Surrogate-model predictions

According to estimated HSE06, the B_Hf-N_O complex in monoclinic HfO2 has a binding energy (positive if they attract) (B_Hf(+1) + N_O(+4) → B_Hf–N_O(+5)) of 3.77 eV.